Formula  Theory  Remark  Ideal work of separation with unrelaxed surfaces [J/m²]
crystalline Re in contact with amorphous HfSiO$_4$  ML-r²SCAN  a learned potential made the glass  1.24
Mo$_3$Zr in contact with amorphous Al$_2$O$_3$, with 7 interfacial O atoms per nm²  ML-r²SCAN  a learned potential made the glass  2.41